Estimates for ideal, clean interfaces

Q: What does ML-predicted r²SCAN+rVV10 give for a L21 Co2FeAl (100)/rhombohedral Zr3O (0001) junction?
A: The work of separation is 5.27 J/m².

Q: What does ML-predicted r²SCAN+rVV10 give for Pmmn CuTe(001) on P63/mmc Al5C3N(0001) (remark: this method failed a lab check: work of separation)?
A: The work of separation is 0.33 J/m².